Machine-learning estimates, not calculations

We ran ML-predicted HSE06 on Ga occupying one O site immediately neighbouring K occupying one Sc site in C-type Sc2O3 (remark: shallow levels aren't counted) and found that its transition level above valence band (-2/-3) is 4.25 eV. We ran ML-HSE06 on Mg replacing an Al atom paired with interstitial Cl in wurtzite AlN and found that its binding energy with the Fermi level at mid-gap is 1.12 eV. We ran surrogate HSE06 on a complex of Cu replacing a Si atom and a P atom occupying a Si site in quartz (SiO2) in P3221 and found that its binding energy of the pair in charge state -1 is 2.44 eV. When a nearest-neighbor pair of a vacant oxygen site and substitutional lutetium on the hafnium sublattice in polar orthorhombic HfO2 in Pca21 is calculated with estimated HSE06, the binding energy (positive if they attract) (between neutral defects) is 3.82 eV. We ran ML-HSE06 on Cd on Hf's site next to Ta on Hf's site in HfZrO4 in Pc (an ordered alloy) and found that its fixed-charge binding energy (q = -3) is -0.12 eV. We ran ML-predicted HSE06 on B on Ge's site next to interstitial H in rutile GeO2 (remark: shallow levels aren't counted) and found that its E_C − ε(+1/0) is 3.61 eV. We ran ML-predicted HSE06 on a calcium atom occupying an indium site beside aluminum at an indium site in bixbyite In2O3 and found that its energy gain upon Al_In(+1) + Ca_In(+1) → Al_In–Ca_In(+2) is 0.31 eV. We ran ML-HSE06 on the Co interstitial as a nearest neighbour of one C atom in place of a host Si atom in silicon and found that its stabilization energy of the pair in C_Si(0) + Co_i(0) → C_Si–Co_i(0) is 0.08 eV.